A fitted model's guesses (not calculations):

With ML-r2SCAN, we obtain for Rb₂SiI₆O₁₈ [No. 20] an electronic part of the relative permittivity (εel) of 3.66.
With ML-r2SCAN+U and HSE06, we obtain for FeMnYO₆ [No. 163] an electronic part of the relative permittivity (εel) of 6.23.
With ML-r2SCAN, we obtain for ordered Mg₂Al₀.₅In₀.₅PN₄ [No. 12] an optical dielectric constant calculated with r2SCAN of 4.53.
Calculations on rubidium tetracyanoplatinate(II) (Rb₂Pt(CN)₄) [No. 74] with ML-r2SCAN yield an electronic part of the relative permittivity (εel) of 2.62.
With ML-r2SCAN, we obtain for IrSbSe [No. 29] an optical dielectric constant calculated with r2SCAN of 15.7.
With ML-r2SCAN and r2SCAN+rVV10, we obtain for Al₂CdTe₄ [No. 121] an electronic part of the relative permittivity (εel) of 7.28.
With ML-r2SCAN, we obtain for AlMgAgSe₃ [No. 8] an optical dielectric constant calculated with r2SCAN of 5.45.
With ML-r2SCAN, we obtain for TiScGe₂N₅ [No. 2] an electronic part of the relative permittivity (εel) of 7.46.
Calculations on Ga9Al7O24 [R3] with ML-HSE06 yield an electronic part of the relative permittivity (εel) of 3.39.
Calculations on LN (LiNbO₃) [No. 33] with ML-r2SCAN yield an optical dielectric constant calculated with r2SCAN of 4.94.
Calculations on ZnSrS₂ [No. 152] with ML-r2SCAN0 yield an electronic part of the relative permittivity (εel) of 4.53.
Calculations on Ru₃Mo₃Fe₈Sc₂O₂₄ [No. 155] with ML-r2SCAN+U and HSE06 yield an electronic part of the relative permittivity (εel) of 6.62.
With ML-r2SCAN+U+rVV10 and HSE06, we obtain for Ga₆TlMn₄I₂₇ [No. 15] an electronic part of the relative permittivity (εel) of 4.31.
With ML-HSE06, on the structure from r2SCAN+U, we obtain for yttrium niobate (YNbO₄) [No. 14] an electronic part of the relative permittivity (εel) of 4.65.
With ML-r2SCAN, we obtain for GaTlO₃ [No. 161] an electronic part of the relative permittivity (εel) of 6.10.
With ML-HSE06, we obtain for YLaSe₃ [No. 63] an electronic part of the relative permittivity (εel) of 7.14.
With ML-HSE06, we obtain for Rb6BaAs10O19 [Cm] an electronic part of the relative permittivity (εel) of 2.84.
Calculations on Na₃Y₃B₄O₁₂ [No. 186] with ML-HSE06 yield an electronic part of the relative permittivity (εel) of 2.65.
Calculations on ZrGaAcO₅ [No. 15] with ML-HSE06 yield an electronic part of the relative permittivity (εel) of 3.76.
Calculations on SnBa₂Si₂O₇ [No. 113] with ML-HSE06, on the structure from r2SCAN+U yield an electronic part of the relative permittivity (εel) of 3.11.
With ML-HSE06, we obtain for CdNb₂Ge₂O₉ [No. 66] an electronic part of the relative permittivity (εel) of 4.45.
Calculations on RbZnP [P-6m2] with ML-r2SCAN and r2SCAN+rVV10 yield an electronic part of the relative permittivity (εel) of 6.82.
With ML-r2SCANh, we obtain for Cu2Ga2TeSe3 [C2] an electronic part of the relative permittivity (εel) of 8.8.
Calculations on Fe4Ge3O12 [I-43d] with ML-r2SCANh yield an electronic part of the relative permittivity (εel) of 3.71.